ML-r2SCAN gives SmAgBi2 intermetallic in P4/nmm a resistivity ρ at 300 K of 25 μΩ·cm.

ML-PBEsol + SOC predicts that the uranium manganese silicide U6Mn6Si7 in P321 has a resistivity ρ at 300 K of 235 μΩ·cm.

ML-PBEsol + SOC gives the strontium platinum germanide SrPtGe2 in Cmcm a resistivity ρ at 300 K of 29 μΩ·cm.

ML-r2SCAN gives the titanium telluride TiTe2 in P-3m1 a resistivity ρ at 300 K of 65 μΩ·cm.

ML-r2SCAN predicts that Ti10GeBi2Mo2 in P3m1 has a resistivity ρ at 300 K of 169 μΩ·cm.

ML-PBEsol gives TiMn2Co intermetallic in F-43m a resistivity ρ at 300 K of 50 μΩ·cm.

ML-r2SCAN predicts that Ta8InSn4 intermetallic in C2/m has a resistivity ρ at 300 K of 102 μΩ·cm.

ML-PBEsol + SOC gives the scandium nickel silicide Sc2NiSi2 in C2/m a resistivity ρ at 300 K of 51 μΩ·cm.

ML-r2SCAN predicts that the hafnium vanadium oxide HfV2O in Cmmm has a resistivity ρ at 300 K of 27 μΩ·cm.

ML-r2SCAN predicts that Ca3Pd intermetallic in Pnma has a resistivity ρ at 300 K of 25 μΩ·cm.

ML-r2SCAN predicts that TiAu4 in I4/m has a resistivity ρ at 300 K of 27 μΩ·cm.

ML-PBEsol + SOC gives Ba6Hf21As9C14N in R3 a resistivity ρ at 300 K of 47 μΩ·cm.